Estimated by a model fitted to DFT

| Compound | Symmetry | Case | Theory | Remark | Result |
|---|---|---|---|---|---|
| anatase TiO2 | - | Cl atom at an interstitial site in charge state +3 | ML-predicted r2SCAN | - | activation energy for migration 1.42 eV |
| silicon | - | Te at a site normally held by Si in the first coordination shell of the Li interstitial | ML-HSE06 | shallow levels aren't counted | ε(+3/+2) − E_V 0.23 eV |
| orthorhombic Si2N2O | - | complex of the Li_i defect and Y at a site normally held by Si at nearest-neighbour separation | ML-estimated HSE06 | - | binding energy of the complex formed via Y_Si(-1) + Li_i(+1) → Y_Si–Li_i(0) 1.29 eV |
| SiC | F-43m | substitutional O on the C sublattice diffusing with a C vacancy with charge 0, 3C | ML-predicted HSE06 | - | diffusion barrier 3.94 eV |
| zinc-blende SiGe | F-43m | Se on Ge's site next to interstitial Li, an ordered alloy | estimated HSE06 | shallow levels aren't counted | thermodynamic charge transition level (+1/-1) from the valence band 1.06 eV |
| crystalline InGaZnO4, with Ga and Zn ordered in rows | - | Hf_In substitutional defect and Ge on the In sublattice on neighbouring sites | estimated HSE06 | - | binding energy (positive if they attract) (Fermi level at the conduction band's bottom) -0.2 eV |
| fcc Ag | - | substitutional Au on the Ag sublattice diffusing with a Ag vacancy | ML-predicted r2SCAN | - | kinetic barrier to long-range diffusion 0.72 eV |
| α-quartz SiO2 | - | As on O's site next to interstitial O | ML-predicted HSE06 | - | defect-pair binding energy for As_O(+2) + O_i(+1) → As_O–O_i(+3) 4.3 eV |
| hexagonal La2O3 | - | Mn on La's site next to Ta on La's site | ML-HSE06 | shallow levels aren't counted | -3/-4 level, VBM-referenced 5.29 eV |
| alpha-quartz GeO2 | - | Na interstitial beside Ag on the Ge site | ML-HSE06 | shallow levels aren't counted | +1/0 level, VBM-referenced 0.96 eV |
| zinc-blende ZnS | - | Zr on the Zn sublattice with substitutional Se on the S site as its nearest neighbour | ML-predicted HSE06 | - | charge-conserving binding energy for Se_S(0) + Zr_Zn(0) → Se_S–Zr_Zn(0) 0.27 eV |
| rutile SnO2 | P42/mnm | substitutional In on the Sn sublattice paired with interstitial Cl | ML-estimated HSE06 | - | binding energy for In_Sn(0) + Cl_i(+2) → In_Sn–Cl_i(+2) 0.84 eV |